Machine-learning estimates, not calculations

With ML-HSE06, we obtain for the P_S-K_i complex in bulk 2H-MoS2 a stabilization energy of the pair in P_S(-1) + K_i(+1) → P_S–K_i(0) of 0.54 eV.